These calculated values have been blurred a little, so none is exact.

Turning to a film of Ag(111) on N-terminated Ti$_{3}$AlN(111), the approximate r2SCAN+rVV10 work of separation (WoS) amounts to 1.84 J/m2.
System: the crystalline Ta$_{3}$HfC$_{4}$/amorphous Al$_{2}$O$_{3}$ interface, with 7 interfacial O atoms per nm² (remark: a learned potential made the glass; doubtful); functional: approximate r2SCAN with HSE06 band edges; hole barrier height: 4.65 eV.
We report the approximate r2SCAN+rVV10 with HSE06 band edges valence-band offset (Ag$_{3}$PSe$_{4}$ minus LaOF) for orthorhombic Ag$_{3}$PSe$_{4}$(010)/tetragonal LaOF(101) as 2.19 eV.
The approximate r²SCAN prediction for the highest transition-state energy among solute hops of Si migration by the vacancy mechanism in TiO2 (I41/amd, anatase, on Ti's site, paired with a vacancy of Ti, charge -4) is about 0.79 eV.
In the approximate r2SCAN+rVV10 with HSE06 band edges description of orthorhombic YCrO$_{3}$(110)/rhombohedral MgCN$_{2}$(01-12), the valence-band offset (YCrO$_{3}$ minus MgCN$_{2}$) is about 0.19 eV.
Using approximate HSE, we find that the interface segregation energy E$_{seg}$ with respect to bulk Si for the Br interstitial at the interface between the Si layer and the underlying Si$_{0.75}$Ge$_{0.25}$(001) (1.66×10¹⁴ per cm²) (remark: the alloy is an ordered stand-in) is 0.0 eV.
